Estimated by a model fitted to DFT

β-SiC, F(C)-Fe(i) complex; surrogate HSE06 (remark: shallow levels aren't counted); (2+/+) CTL above the VBM: 1.29 eV
monoclinic HfO2 in P21/c, Na(Hf)-Cu(i) complex; estimated HSE06 (remark: shallow levels aren't counted); (2-/4-) CTL above the VBM: 5.53 eV
corundum (Al2O3), C(Al)-Fe(Al) complex; ML-HSE06 (remark: shallow levels aren't counted); (2-/4-) CTL above the VBM: 6.31 eV
low quartz (SiO2), Hf(Si)-N(i) complex; surrogate HSE06 (remark: shallow levels aren't counted); (+/0) CTL above the VBM: 2.64 eV
ordered Hf0.5Zr0.5O2 in Pc, Re(Zr)-Si(Hf) complex, an ordered alloy; estimated HSE06 (remark: shallow levels aren't counted); (0/-) CTL above the VBM: 4.53 eV
c-Si, Ag(Si)-Mo(Si) complex; ML-HSE06 (remark: shallow levels aren't counted); (2+/+) CTL above the VBM: 0.02 eV
zinc-blende GaAs in F-43m, interstitial Fe next to interstitial Mn; ML-predicted HSE06 (remark: shallow levels aren't counted); (3+/2+) CTL above the VBM: 0.01 eV